Formula	Symmetry	Method	Result
Os on ZnO(10-10)	-	ML-DFT-r2SCAN	interface energy 3.18 J/m²
Tl<sub>16</sub>Mg<sub>7</sub>TaTe<sub>16</sub>	P1	ML-r²SCAN+rVV10	shear modulus 7.7 GPa